Values estimated by a neural network for possibly hypothetical materials (not simulated directly):

amorphous Ga20Se60S20 by ML-r2SCAN+D3 (remark: a learned potential made the glass) => estimated band gap excluding tail states 1.3 eV
amorphous Si0.62Al0.38O1.228N0.388 by ML-HSE06 hybrid DFT (remark: a learned potential made the glass) => estimated band gap including tail states 4.7 eV
amorphous Si91Ta9 oxynitride with 36% N by ML-r2SCAN meta-GGA (remark: a learned potential made the glass) => estimated band gap including tail states 2.5 eV
amorphous Ge9Si13Te78 by ML-r2SCAN+D3 (remark: a learned potential made the glass) => estimated band gap excluding tail states 1.0 eV
amorphous 59MgO·19TiO2·16SiO2·6SrO by ML-r2SCAN meta-GGA (remark: a learned potential made the glass) => estimated band gap including tail states 3.5 eV
amorphous Si18Sb42Se21S19 by ML-r2SCAN+D3 (remark: a learned potential made the glass) => estimated band gap excluding tail states 1.4 eV
amorphous Ge21Sb9Te27Se43 by ML-r2SCAN+D3 (remark: a learned potential made the glass) => estimated band gap excluding tail states 1.3 eV
amorphous Ge7Si12As31Te42Se8 by ML-HSE06 hybrid DFT (remark: a learned potential made the glass) => estimated band gap excluding tail states 1.6 eV
amorphous Pb12Si14S74 by ML-r2SCAN+D3 (remark: a learned potential made the glass) => estimated band gap excluding tail states 2.0 eV
amorphous 45.1La2O3·31.9Y2O3·23SiO2 by ML-HSE06 hybrid DFT (remark: a learned potential made the glass) => estimated band gap including tail states 5.0 eV
amorphous 48SiO2·42SrO·10TiO2 by ML-HSE06 hybrid DFT (remark: a learned potential made the glass) => estimated band gap including tail states 4.7 eV
amorphous Ta0.49Si0.47Al0.04O1.618N0.405 by ML-HSE06 hybrid DFT (remark: a learned potential made the glass) => estimated band gap including tail states 3.6 eV
amorphous Ge32Te56Se12 by ML-HSE06 hybrid DFT (remark: a learned potential made the glass) => estimated band gap excluding tail states 1.3 eV
amorphous 64SiO2·16.3Al2O3·10.5TiO2·9.3SrO by ML-r2SCAN meta-GGA (remark: a learned potential made the glass) => estimated band gap including tail states 3.3 eV
amorphous Ge15As18Te67 by ML-HSE06 hybrid DFT (remark: a learned potential made the glass) => estimated band gap excluding tail states 1.3 eV
amorphous Sb21Si24S55 by ML-r2SCAN+D3 (remark: a learned potential made the glass) => estimated band gap excluding tail states 2.1 eV
amorphous La11Ge10As26Se53 by ML-r2SCAN+D3 (remark: a learned potential made the glass) => estimated band gap excluding tail states 1.8 eV
amorphous 56SiO2·28MgO·11SrO·5TiO2 by ML-HSE06 hybrid DFT (remark: a learned potential made the glass) => estimated band gap including tail states 4.8 eV
amorphous 35.7La2O3·45SiO2·19.4Y2O3 by ML-r2SCAN meta-GGA (remark: a learned potential made the glass) => estimated band gap including tail states 4.3 eV
amorphous Ga28Sb14Te10S48 by ML-r2SCAN+D3 (remark: a learned potential made the glass) => estimated band gap excluding tail states 1.8 eV
amorphous Si96Ti4 oxynitride with 8% N by ML-r2SCAN meta-GGA (remark: a learned potential made the glass) => estimated band gap including tail states 3.0 eV
amorphous Al46Si44Ti10 oxide by ML-HSE06 hybrid DFT (remark: a learned potential made the glass) => estimated band gap including tail states 4.5 eV
amorphous Sb31Te45Se24 by ML-r2SCAN+D3 (remark: a learned potential made the glass) => estimated band gap excluding tail states 1.0 eV
amorphous 70.8SiO2·12.4Al2O3·16.9MgO by ML-HSE06 hybrid DFT (remark: a learned potential made the glass) => estimated band gap including tail states 5.7 eV
amorphous Si0.45La0.44Y0.11O1.455N0.18 by ML-HSE06 hybrid DFT (remark: a learned potential made the glass) => estimated band gap including tail states 4.8 eV
amorphous Ga0.84Al0.12Sc0.04O1.306N0.129 by ML-r2SCAN meta-GGA (remark: a learned potential made the glass) => estimated band gap including tail states 2.9 eV
amorphous Ge6Si11Sb16Se67 by ML-r2SCAN+D3 (remark: a learned potential made the glass) => estimated band gap excluding tail states 1.8 eV
amorphous Si0.83Mg0.17O1.135N0.463 by ML-r2SCAN meta-GGA (remark: a learned potential made the glass) => estimated band gap including tail states 3.6 eV
amorphous 32Al2O3·24.2Y2O3·34.4SiO2·9.4TiO2 by ML-r2SCAN meta-GGA (remark: a learned potential made the glass) => estimated band gap including tail states 3.6 eV
amorphous 70.1SiO2·13Ta2O5·16.9TiO2 by ML-r2SCAN meta-GGA (remark: a learned potential made the glass) => estimated band gap including tail states 3.6 eV
amorphous Si51Al27Mg22 oxide by ML-r2SCAN meta-GGA (remark: a learned potential made the glass) => estimated band gap including tail states 4.4 eV
amorphous Ge26Si12Te58Se4 by ML-HSE06 hybrid DFT (remark: a learned potential made the glass) => estimated band gap excluding tail states 1.4 eV